CaLaMgAl2Ge3O13H (P2_1/m) / ML-r2SCAN + SOC / conduction spin splitting 0.0 meV
C11H16N4O5 (P2_1) / ML-r2SCAN + SOC / conduction spin splitting 0.0 meV
CdS2O4Sb2F12 (Fdd2) / ML-r2SCAN + SOC / conduction spin splitting 0.0 meV
Pb3O5S (Cmc2_1) / ML-r2SCAN + SOC / conduction spin splitting 1.8 meV